| Compound | Symmetry | Case | Method | Remark | Result |
|---|---|---|---|---|---|
| Ir(N2)(PF6) | P213 | - | ML-r2SCAN+rVV10 | - | estimated energy gap 3.39 eV |
| Nb2C | P-3m1 | - | ML-DFT-PBEsol | - | incompressibility 235 GPa |
| MgLaSbTe | R3m | Te on Sb's site | ML-r2SCAN+rVV10 with HSE06 band edges | further charges may be stable | E(+/0) - E_VBM 1.24 eV |
| tetragonal Ag2BeS4Sn | P-42m | - | ML-r2SCAN+rVV10 | - | low-frequency dielectric constant 9.3 |